# Approximate values from a learned model (not calculations)

We ran ML-r2SCAN with HSE06 band edges on the beryllium self-interstitial (Be_i) in BeCsH4Rb [Pnma] (remark: further charges may be stable) and found that its transition level above valence band (0/-1) is 4.58 eV.
When amorphous Sb26Ge15Se49Te10 is calculated with ML-r2SCAN with HSE06's shift (remark: a learned potential made the glass; this method failed a lab check), the estimated Tauc gap is 1.20 eV.
We ran ML-r2SCAN meta-GGA on La6NiAs2Pd6PtAu4 [Cmmm] and found that its formation energy is -0.97 eV per atom.
We ran ML-r2SCAN meta-GGA on Bi2Cu2O4Se2Zr [I4/mmm] and found that its electron effective mass is 0.239 electron masses.
We ran ML-HSE06 hybrid DFT on As2O10Sn5(110) surface [P-1] (from the bulk band edges) and found that its ionization energy is 5.81 eV.
When the BeCu/AlN (10-10) contact is calculated with ML-r2SCAN meta-GGA, the interface energy is 2.05 J/m².
When one rhodium and one manganese atom with their lattice sites swapped in MnRh2S4 [C2/m] (charge: 0) is calculated with ML-r2SCAN meta-GGA, the energy to exchange two nearby atoms is 0.60 eV.
We ran ML-r2SCAN, quasi-harmonic to first order on O7Ta2Zn2 [P1] and found that its mean linear thermal expansion at 300 K by r2SCAN is 4.8 10⁻⁶/K.
When the neutral gold vacancy (VAu) in Au2Ca5 [C2/c] (Au-rich limit) is calculated with ML-r2SCAN meta-GGA, the formation energy is 2.19 eV.
We ran ML-r2SCAN+rVV10 on amorphous GeAsTeSe (atomic ratio Ge:As:Te:Se = 46:12:20:22) (remark: a learned potential made the glass) and found that its density is 5.09 g/cm³.
We ran ML-r2SCAN meta-GGA on amorphous Bi79C21 at 2.301 g/cm³ (remark: a learned potential made the glass) and found that its static dielectric constant is 26.2.
We ran ML-HSE06 + spin-orbit coupling on GaAs0.9375P0.0625/Si0.9375Ge0.0625 on Ge(110) (remark: this method failed a lab check) and found that its hole barrier from the first layer into the second is 0.00 eV.
When a TiN (001) coating on Li2O (111) is calculated with ML-r2SCAN+rVV10 (remark: this method failed a lab check), the work of separation is 0.74 J/m².
When C4H6HgN8 [I41/a] is calculated with ML-r2SCAN+rVV10, the hole mass is 5.3 m_e.
When Cr5AgP9O32 [P212121] is calculated with ML-r2SCAN+U, the shear modulus is 54 GPa.
We ran ML-r2SCAN+rVV10 on TlIn26P27 [F-43m] and found that its hole mass is 0.56 m_e.